Estimated by a model fitted to DFT

Task: estimate the ML-r²SCAN+rVV10 result for TmIn$_{3}$(110) on top of CuGaSe$_{2}$(110) (remark: this method failed a lab check: work of separation).
Answer: work of separation 1.25 J/m²

Task: estimate the ML-r²SCAN+rVV10 result for Pbca PdSe2(001) on Pnma Sb2Se3(100).
Answer: work of separation 0.29 J/m²